Estimated by a model fitted to DFT

Formula  Method  Remark  Result
fcc Au(111) deposited on cubic MgRh2O4(111)  surrogate r²SCAN+rVV10  this method failed a lab check: work of separation  work of separation per unit area 1.8 J/m2
cubic LaTe(100) deposited on cubic ZnSe2(100)  surrogate r²SCAN+rVV10  this method failed a lab check: work of separation  work of separation per unit area 2.1 J/m2
cubic Mo3Ge(111) deposited on tetragonal Nb4O5(201)  surrogate r²SCAN+rVV10  -  work of separation per unit area 3 J/m2
α2-Ti3Al(10-10) deposited on C49 ZrSi2(001)  surrogate r²SCAN+rVV10  -  work of separation per unit area 3.8 J/m2
rhombohedral AgScO2(01-12) deposited on tetragonal TlInSe2(110)  surrogate r²SCAN+rVV10  -  work of separation per unit area 0.7 J/m2
tetragonal WSi2(001) deposited on delafossite PtCoO2(01-12)  surrogate r²SCAN+rVV10  -  work of separation per unit area 3 J/m2
Ce(001) on Al-ended Ta2AlC(0001) (211 MAX structure)  surrogate r²SCAN+rVV10  this method has passed no lab check, and failed one on pairs that react  interface separation energy 2.7 J/m2
orthorhombic HfTe5(010) deposited on hexagonal Be(10-11)  surrogate r²SCAN+rVV10  -  work of separation per unit area 0.4 J/m2
hexagonal ScB2(0001) deposited on tetragonal CoSn2(101)  surrogate r²SCAN+rVV10  -  work of separation per unit area 2.7 J/m2
orthorhombic FeAl3Si2(001) deposited on cubic FeSi(100)  surrogate r²SCAN+rVV10  this method failed a lab check: work of separation  work of separation per unit area 4.2 J/m2
Pm-3m BaMoO3(110) on P-43m Cu3TaSe4(110)  surrogate r²SCAN+rVV10  this method failed a lab check: work of separation  work of separation per unit area 0.9 J/m2
F-43m InAs(110) on Fm-3m LiF(100)  surrogate r²SCAN+rVV10  -  work of separation per unit area 0.2 J/m2
face-centered cubic Ni(100) deposited on perovskite KTaO3(100)  surrogate r²SCAN+rVV10  this method failed a lab check: work of separation  work of separation per unit area 0.5 J/m2
hexagonal Ru(10-10) deposited on monoclinic La2Si2O7(001)  surrogate r²SCAN+rVV10  this method failed a lab check: work of separation  work of separation per unit area 1.5 J/m2
cubic LaNi2(111) deposited on hexagonal Cd(0001)  surrogate r²SCAN+rVV10  -  work of separation per unit area 1.7 J/m2
trigonal MgBr2(0001) deposited on orthorhombic SrV2O6(001)  surrogate r²SCAN+rVV10  -  work of separation per unit area 0.2 J/m2